Output of a DFT surrogate for materials that may not exist (not first-principles results).

IrNi2 in Cmcm by ML-DFT-r2SCAN → estimated band gap 0.00 eV
Rh9Zr2Sc in P4/mmm by ML-DFT-r2SCAN → estimated band gap 0.00 eV
CuNb2ZrP in Pbam by ML-DFT-r2SCAN → estimated band gap 0.00 eV
Li2PtI6O18 in P3 by ML-DFT-PBEsol → estimated band gap 1.96 eV